Crystal; Space group; System; Method; Remark; Result
amorphous Fe₅₁Co₂₇Hf₁₇Ta₅ alloy; -; -; ML-r2SCAN; "a learned potential made the glass; the modulus is about 15% above a fully relaxed glass's"; E-modulus 139 GPa
SrAl2O4; P21; Si on Al's site; ML-r²SCAN with HSE06 band edges; further charges may be stable; (+1/0) thermodynamic transition level above the valence band edge 5.80 eV